Machine-learning estimates, not calculations

estimated r2SCAN+rVV10 gives α-Ti3AlC2(0001)/orthorhombic CsS(010) (remark: this method failed a lab check: work of separation) a W_sep of 1.7 J m-2.